Surrogate-model predictions

ML-predicted HSE gives a complex of a missing oxygen atom and manganese at an interstitial site in monoclinic hafnium oxide in P2₁/c (remark: shallow levels aren't counted) a (+/0) donor level above the valence band of 4.08 eV.